Predictions of a model fitted to DFT for real and hypothetical materials.

ML-HSE06 with spin-orbit coupling where it matters, averaged at 300 K, over all directions run on Zn3Hg2S5 in I-4m2 finished: avg. mh* at the HSE06 level = 0.83 m_0
ML-r2SCAN+U run on monoclinic Mn3FeAs4O16 in Pm, No. 6 finished: effective mass of holes = 2.39 m_0
ML-r2SCAN+rVV10 run on triclinic C13H14FeO5 in P-1, No. 2 finished: effective mass of holes = 28.2 m_0
ML-r2SCAN+rVV10 run on monoclinic C8H7BrClNO in P21/c, No. 14 finished: effective mass of holes = 6.5 m_0
ML-HSE06 with spin-orbit coupling where it matters, averaged at 300 K, over all directions run on Cs2Hf4ZrSc2S16 in P212121 finished: avg. mh* at the HSE06 level = 2.03 m_0
ML-r²SCAN run on tetragonal AcCsF4 in P4/mmm, No. 123 finished: effective mass of holes = 4.4 m_0
ML-r²SCAN run on rhombohedral Ag4Ca3Li7Na3Br20 in R-3m, No. 166 finished: effective mass of holes = 2.43 m_0
ML-r²SCAN run on Rb2BiNpO6 in I4/mcm finished: effective mass of holes = 1.49 m_0
ML-r2SCAN+U run on hexagonal BeFe2O4 (beryllium ferrite) in P63/mmc, No. 194 finished: effective mass of holes = 2.22 m_0
ML-r²SCAN run on rhombohedral Mo2BaCs2O8 in R-3m, No. 166 finished: effective mass of holes = 6.8 m_0
ML-r²SCAN run on monoclinic ZrRb3F7 in Cm, No. 8 finished: effective mass of holes = 28.1 m_0
ML-r²SCAN run on orthorhombic ScAuBa2O4 in Cmmm, No. 65 finished: effective mass of holes = 1.54 m_0
ML-r2SCAN+U+rVV10 run on Ca2VCl6 in P21/c finished: effective mass of holes = 26.9 m_0
ML-r²SCAN run on SnSi3O8 in P3221 finished: effective mass of holes = 11.9 m_0
ML-r²SCAN run on H3BO3 in R-3c finished: effective mass of holes = 5.4 m_0
ML-r2SCAN+rVV10 run on BaTlBi in P3m1 finished: effective mass of holes = 0.253 m_0
ML-r²SCAN run on orthorhombic ordered Cs0.6Li0.4Sr0.4Ca0.6F3 in P212121, No. 19 finished: effective mass of holes = 22.7 m_0
an ML model of a calculation of effective masses (r2SCAN on HSE06's structure, without spin-orbit coupling) run on tetragonal RuSnSiO6 in P42nm, No. 102 finished: average hole effective mass = 2.95 m_0
ML-r2SCAN+rVV10 run on monoclinic HgRbIF2 in P21/m, No. 11 finished: effective mass of holes = 1.82 m_0
ML-r2SCAN+rVV10 run on triclinic ordered Ba0.75Ca0.25GeS2 in P1, No. 1 finished: effective mass of holes = 1.03 m_0
ML-r2SCAN+U run on triclinic CoSb3As6O24 in P1, No. 1 finished: effective mass of holes = 17.6 m_0
ML-r2SCAN+U run on tetragonal FeMgK2Cl6 in P4/mmm, No. 123 finished: effective mass of holes = 6.8 m_0
ML-r2SCAN+U run on Co2AlCrO6 in R3 finished: effective mass of holes = 6.6 m_0
ML-HSE06 with spin-orbit coupling where it matters, averaged at 300 K, over all directions run on Ca4NiO5 in I4 finished: avg. mh* at the HSE06 level = 4.1 m_0
ML-r2SCAN+rVV10 run on RbB4CN3 in Amm2 finished: effective mass of holes = 0.71 m_0
ML-r²SCAN run on triclinic AlTiSr2S5 in P1, No. 1 finished: effective mass of holes = 11.8 m_0
ML-r2SCAN+U run on monoclinic CoSrP2O7 in P21/c, No. 14 finished: effective mass of holes = 23.1 m_0
ML-r²SCAN run on monoclinic PtInF5 in C2/c, No. 15 finished: effective mass of holes = 2.77 m_0
ML-r2SCAN+U run on trigonal WMoZnTiF11 in P-31c, No. 163 finished: effective mass of holes = 15.1 m_0
ML-r2SCAN+rVV10 run on AgICl2 in C2/m finished: effective mass of holes = 1.03 m_0
ML-r²SCAN run on monoclinic Ti2AgHoO6 in Pm, No. 6 finished: effective mass of holes = 4.1 m_0
ML-r2SCAN+U run on orthorhombic CrIn3F6 in Pmn21, No. 31 finished: effective mass of holes = 1.09 m_0